Estimates for ideal, clean interfaces

estimated r2SCAN+rVV10 predicts that an Al3Sc (111)/TiO2 (001) (brookite structure) stack (remark: this method failed a lab check: a work of adhesion's change between two substrates) has an interface separation energy of 1.6 J/m^2.